# A fitted model's guesses for known or invented materials (not calculations)

formula & symmetry & method & valence-band spin splitting [meV] \\
\hline
trigonal Cs2 P1 Sb1 Sn2 & P3m1 & ML-r2SCAN + SOC & 69.67 \\